Machine-learning estimates for possibly hypothetical materials (not calculations):

We ran ML-r2SCAN on CoSn on a ZrO$_{2}$ substrate (remark: a learned potential made the glass) and found that its unrelaxed interfacial separation energy per unit area is 0.40 J/m2.